- interface of In0.125Ga0.875As0.625Sb0.375 with Hg0.25Cd0.75S0.125Se0.875, coherently strained to (001)-oriented CdSe0.75Te0.25: ML-HSE06 with spin–orbit coupling estimated band gap of Hg0.25Cd0.75S0.125Se0.875 0.85 eV
- Ba2SrMg3Cr6O24 (space group P312): ML-r²SCAN+U shifted to the HSE06 gap ordinary index no at 589 nm (E ⊥ c) 2.07
- CuAlS2 (space group C222): ML-r²SCAN and r²SCAN+rVV10 index of refraction (n) 2.46
- Ga2MgPdO6 (space group P21/c): ML-r2SCAN dE_g/dP 16 meV/GPa
- CuInCoS3 (space group P2_1/m): ML-r2SCAN minimum lattice contribution to the thermal conductivity 0.683 W/mK
- Cs2Rb4V3Se3S6 (space group P-1): ML-r²SCAN+rVV10 shifted to the HSE06 gap estimated offset of the absorption onset above the band gap 0.069 eV
- ZnV2O6 (space group C2/m), vacant vanadium site, under the most favorable growth conditions for the defect: ML-r²SCAN with HSE06 band edges (remark: further charges may be stable) energy of formation for net charge 0 with the electron chemical potential at the VBM 5.55 eV
- Li2Ga2Se3S(10-1) slab (space group C2), from the bulk band edges: ML-HSE06 E_vac − E_CBM 3.32 eV
- Sn3Pt3Rh3S13 (space group P4/mmm): ML-r²SCAN+rVV10 intensity reflection coefficient at 450 nm 40.1 %
- Co(IO3)2 (space group P21): ML-r2SCAN Debye characteristic temperature from the first moment of the phonon spectrum 649 K
- Y4CuRh (space group C2/c): ML-r2SCAN universal anisotropic index 0.59
- Sr3Zn2Cu4 (space group C2/m): ML-r2SCAN DOS at EF 0.512 per eV per atom
- CaTeO4 (space group Pnma): ML-r²SCAN shifted to the HSE06 gap absorption threshold for vertical transitions at α = 10 μm⁻¹ 4.93 eV
- amorphous As–Se–S (9 at.% As, 38 at.% Se and 53 at.% S): ML-r²SCAN+rVV10 (remark: a learned potential made the glass) average coordination number 2.1
- Sr2Ag3ZnSc4 (space group P-4m2): ML-r2SCAN interband contribution to ε2 at 0.75 eV 42.3
- Sr2MnO3(AsO4) (space group Cm): ML-r²SCAN+U shifted to the HSE06 gap ideal solar conversion efficiency of a 0.5 micron thick PV cell without phonon-assisted absorption 1.6 %